Approximate values from a learned model (not simulated directly)

ML-r2SCAN+rVV10 run on I41/amd Sn(101) on P4/nmm SnO(001) (remark: this method failed a lab check) finished: separation work = 0.4 J/m²
ML-r2SCAN+rVV10 run on HfSe3(001) (P2_1/m) covered by SrSn2As2(0001) (R-3m) (remark: this method failed a lab check) finished: separation work = 0.4 J/m²
ML-r2SCAN+rVV10 run on ZnGa2Te4(100) (I-4) covered by BaTiO3(11-20) (R3m) (remark: this method failed a lab check) finished: separation work = 0.3 J/m²
ML-r2SCAN+rVV10 run on Nb5Si3(110) (I4/mcm) covered by In(101) (I4/mmm), coincidence cell 4 (remark: this method failed a lab check) finished: separation work = 2.7 J/m²